monoclinic Y<sub>6</sub>GaAs<sub>2</sub>S<sub>3</sub> (space group C2/m, No. 12) / ML-r2SCAN meta-GGA / Poisson's ratio ν: 0.227
hexagonal RbZnAs (space group P6<sub>3</sub>/mmc, No. 194) / ML-r2SCAN+rVV10 / Poisson's ratio ν: 0.212